# Values estimated by a neural network (not simulated directly)

At the ML-hybrid DFT (HSE06) level, orthorhombic HgCo$_{3}$O$_{2}$F$_{4}$ (Ibca) shows a predicted VBM–CBM gap of 2.31 eV.
At the ML-DFT (r2SCAN) level, a neutral tellurium-site vacancy in orthorhombic ScAsTe (Pnma) (Te-rich) shows a formation enthalpy of 2.17 eV.